compound, symmetry, case, method, remark, result
tetragonal Au2 Fe1 Pt10, P-4m2, -, ML-r²SCAN, -, average sound velocity 1.93 km/s
orthorhombic Ga2 Y3 Zn9, Immm, -, ML-r2SCAN+rVV10, -, modulus of elasticity 132 GPa
orthorhombic H3 N1 O3 Si1 Zn1, Pna2_1, -, ML-r2SCAN+rVV10 shifted to the HSE06 gap, -, Δn (long-wavelength limit) 0.0164
CaAu2In2, P4/nmm, -, ML-r²SCAN, -, optical reflectivity R at 450 nm 60.4 %
monoclinic Ge2 Pb1 Sr4 Te3, Pc, at 300 K, ML-r²SCAN, -, wavenumber below which vibrational modes carry 90% of the heat current 83 1/cm
orthorhombic Al4 Ba3 Cl4 O16 Sr9, Pbca, at 300 K, ML-r²SCAN, -, four-phonon share of heat-carrying phonon scattering in per cent 8.4
trigonal Bi1 Sc4 Te3, P-3m1, -, ML-r²SCAN, -, Im ε_inter at ħω = 1 eV 11.9
interface between Rh(111) and GaPO4(01−12) (berlinite structure), -, -, ML-r2SCAN+rVV10, this method failed a lab check, W_ad (capped at 2γ_metal) 1.10 J/m2
Mg5SeTe4, I-4m2, -, ML-HSE06, -, high-frequency polarizability α_∞ 43.9 Å³ per formula unit
Au3PAg3Te, Cm, -, ML-r²SCAN, -, vibrational Helmholtz energy A_vib at 298 K -69 meV/atom
cubic Co3O4(110) on a rhombohedral RbHoSe2(10-14) substrate, -, -, ML-r2SCAN+rVV10 with HSE06 band edges, 4f levels left out, electron barrier from the substrate into the film -0.67 eV
orthorhombic Au7 La2 Pd3 Ti3 Zn3, Pmmn, -, ML-r²SCAN, -, real dielectric function ε_1(633 nm) -3.1
rhombohedral Ir1 Pd2 Y4, R-3m, -, ML-r²SCAN, -, Im ε_inter at ħω = 1.5 eV 18.8
orthorhombic Cs2 Pt1 Sb2, Cmcm, -, ML-r2SCAN+rVV10, -, B/G 2.23
orthorhombic Ga1 Lu1 O1 S2, Pbcm, at 300 K, ML-r²SCAN, -, wavenumber below which vibrational modes carry 50% of the heat current 43.6 1/cm
SrAl4SnO9, Pmn21, Nd on Sn's site, ML-r2SCAN with HSE06 band edges, further charges may be stable; 4f levels left out, donor ionization energy (+1/0) 4.69 eV
cubic C1 Mo6 Zn6, Fd-3m, -, ML-r²SCAN, -, cohesive energy per atom 3.94 eV per atom
trigonal Co2 In1 Pd7 Sn2 Ti4, P-3m1, -, ML-r²SCAN, -, unscreened plasma energy (minimum over polarisation directions) 2.11 eV
monoclinic Na2 O9 Ti4, C2/m, at 300 K, ML-r²SCAN, -, anharmonic phonon line width in % of frequency (heat-capacity-weighted average) 5.74
monoclinic Al1 Ge2 S3 Y6, C2/m, -, ML-r2SCAN+rVV10, -, C13 49 GPa
monoclinic Ga2 Mn2 O5, C2, -, ML-r2SCAN+U, -, largest local moment 4.1 μ_B
cubic Na1 Pd5 Te8, F-43m, -, ML-r²SCAN, -, Im ε_inter at ħω = 0.5 eV 66
hexagonal Ga1 Pt3, P6_3/mmc, -, ML-r²SCAN, -, "ω_p,min 3.34 eV"
rhombohedral Cu1 Ni3, R-3m, -, ML-r²SCAN, -, C44 75.5 GPa
AsZrAuPd, Fmmm, -, ML-r²SCAN, -, Im ε_inter at ħω = 5 eV 9.1
orthorhombic As4 Ca2 Cu1 Rh3, Pnma, -, ML-r²SCAN, -, "resistivity × MFP, worst axis 31.5 ×10⁻¹⁶ Ω m²"
tetragonal Cu6 Li1 Se2 Te8 V2 Zn2, I-42m, -, ML-r²SCAN, -, L* value 64.6
monoclinic Ag1 Br6 Cd1 Ge1 Li1, C2, -, ML-r2SCAN+rVV10 shifted to the HSE06 gap, -, photon energy hν at the 1 per micron onset of direct absorption 3.49 eV
monoclinic Ce2 Pb1 Rb3 Se6, C2/m, -, ML-r2SCAN+rVV10, -, largest local spin moment inside an integration sphere 0.71 μ_B
orthorhombic Fe2 Te2 Tl1, Cmcm, -, ML-r²SCAN, -, B/G 2.03
monoclinic Bi2 Ge1 Ir3 Si2, P2_1/c, -, ML-r2SCAN+rVV10, -, net spin moment 0.000 μB per atom
LiBaAgGeS4, I-4, -, ML-r2SCAN shifted to the HSE06 gap, -, birefringence value (Δn) at λ = 589 nm 0.092